solid solution of indium in silver at a temperature of 900 K by ML-r2SCAN => free energy change per solute atom on segregation from the bulk to grain boundaries -0.11 eV
PdSiS3 (C2/m), S vacancy, in the growth that favours it most by ML-r2SCAN+rVV10 with HSE06 band edges (remark: further charges may be stable) => defect formation energy E^f for a mid-gap Fermi level 1.88 eV
brownmillerite dicalcium aluminate, Cr substitutional on Al by ML-HSE06 (remark: further charges may be stable) => E(−/0) - E_VBM 4.27 eV
Y2HgTe4 (Fd-3m) by ML-r2SCAN+rVV10 => formation energy -1.22 eV/atom
BeGeN2 (Pna21) by ML-HSE06 => formation energy -0.70 eV/atom
Sc2Dy3 (P42/mnm), (101) facet by ML-r2SCAN => E_vac − EF 3.25 eV
a-Sr0.62Si0.38O0.748N0.421 by ML-r2SCAN (remark: a learned potential made the glass) => predicted energy gap including band tails 2.31 eV
ZrLu2O5 (Cmcm), F substitutional on O by ML-HSE06 (remark: further charges may be stable) => E(0/+) - E_VBM 4.99 eV
amorphous Co76Zr14Ca10 by ML-r2SCAN (remark: a learned potential made the glass) => mass per unit volume 7.12 g/cm^3
UPb2Li2S6 (C2/m), S diffusing interstitially, path: the easiest by ML-r2SCAN+rVV10 on a learned potential's paths => migration barrier Em 0.71 eV
SnTi4Sb (I4mm), Ti/Sn site exchange, charge: 0 by ML-r2SCAN => site-exchange energy for two neighboring atoms 1.96 eV
Al3RhY4 (P4/mmm), (001) facet by ML-RPBE => OH adsorption energy (RPBE) -1.93 eV
calcium magnesium metasilicate (CaMgSi2O6) (P-1), Si vacancy by ML-HSE06 (remark: further charges may be stable) => E(−/0) - E_VBM 2.57 eV
α-calcium silicon nitride, H interstitial, in the growth that favours it most by ML-r2SCAN with HSE06 band edges (remark: further charges may be stable) => defect formation energy E^f for a mid-gap Fermi level 1.57 eV
interface of lead titanate with Sr0.5Pb0.5HfO3, (001) orientation, at the in-plane lattice constant of Ba0.5Pb0.5TiO3 by an ML model of a dielectric-dependent hybrid + spin-orbit coupling (remark: this method failed a lab check) => Ev(PbTiO3) - Ev(Sr0.5Pb0.5HfO3) 0.22 eV
Bi2Sn2Cs2Br3Cl9 (Cmmm) by ML-HSE06+D3 => predicted Eg 1.82 eV
β-Al0.75Ga1.25O3/β-AlIn0.5Ga0.5O3 on β-Al0.5Ga1.5O3(−201) by an ML model of a dielectric-dependent hybrid + spin-orbit coupling (remark: this method failed a lab check) => Ev(β-Al0.75Ga1.25O3) - Ev(β-AlIn0.5Ga0.5O3) -0.40 eV
AuAgY2Se4 (P-6m2) by ML-HSE06 => predicted Eg 2.39 eV
Nb2LuRbO7 (I41/a), (110) facet by ML-r2SCAN+rVV10 => surface energy σ 0.91 J/m2
a-Hf76Ga18Se6 by ML-r2SCAN with HSE06's shift (remark: a learned potential made the glass; this method failed a lab check) => predicted optical band gap Eg from the Tauc plot 2.67 eV
InTi4S8 (R-3m) by ML-r2SCAN => unscreened plasma frequency 1.93 eV
Sc3P2PtRh3 (Pmn21) by ML-r2SCAN => formation energy -1.29 eV/atom
cobalt disilicide (110)/1L lead iodide contact by ML-r2SCAN+rVV10 with HSE06 band edges (remark: this method failed a lab check) => n-type Schottky barrier height 0.50 eV
Bi2Ti2MgO8 (C2) by ML-r2SCAN+U (remark: without LO-TO splitting) => maximum zone-center phonon frequency (no LO-TO splitting) 777 cm^-1